Estimates, from a fitted model

Table. ML-estimated elastic constant C44 [gigapascals].
K0.7Be1.3 8.1
Sr2MnSi0.08Ge1.92O7 27.2
K3NiHg6 7.4
V0.3Ta0.7O2 84
K7La2SmCl16 8.3
PrAlCu2 18.1
RuO 89
BaV2CoN2O12 22.1
Ag2PdBr6 8.0
Lu0.5Sm0.5Cd 43.6
Al6GeFe5O16 99
Ce0.94Lu0.06 20.3
DyRh2B2C 39.2
Sr0.027Ga2Fe0.153Co0.74Ni0.08O4 92
SeF6 (Im-3m, cubic) 2.11
NaCdF3 17.9